| formula | space group | method | Im ε_inter at ħω = 3 eV |
|---|---|---|---|
| Hf3Al4Zn8Pt9 | No. 51 | ML-r2SCAN | 12 |
| Ti2Ag6Cu | No. 12 | ML-r2SCAN | 13 |
| Sr2OAuP2 | No. 187 | ML-r2SCAN | 6.5 |
| Ca2Pt4NbIn3 | No. 115 | ML-r2SCAN | 10 |